These calculated values have been blurred a little, so none is exact

When S on O's site next to a vacancy of Hf in monoclinic HfO2 in P21/c is calculated with approximate HSE06 (remark: S_O–v_Hf(0) can rearrange into a lower defect; S_O–v_Hf can rearrange into a lower defect), the transition level (2−/0) above Ev is 3.31 eV. We ran approximate HSE06 on a Mn–Mg defect pair (Mn_Ga–Mg_Ga) in wurtzite GaN in No. 186 and found that its acceptor level (−/0) above Ev is 0.64 eV. When a Na–N defect pair (Naᵢ–N_O) in alpha-quartz SiO₂ in No. 154 is calculated with approximate HSE06, the donor level (0/+) above Ev is 2.6 eV.